{"formula": "rhombohedral BiScBa2O6", "sg": "R-3", "xc": "ML-DFT-r2SCAN", "hole effective mass [m0]": 2.25}
{"formula": "Y2PtAl6Si4", "sg": "Cm", "case": "(100) surface", "xc": "ML-DFT-r2SCAN", "specific surface energy [J/m2]": 1.06}
{"formula": "monoclinic Al4Ag5", "sg": "C2/m", "xc": "ML-DFT-r2SCAN", "plasma energy [eV]": 6.38}
{"formula": "junction between InAsSb (12.5% Sb) and AlAsSb (56.25% Sb) (substrate: InP(001))", "xc": "ML-HSE06 + spin-orbit coupling", "remark": "this method failed a lab check", "ΔE_c (AlAs0.4375Sb0.5625 relative to InAs0.875Sb0.125) [eV]": 1.07}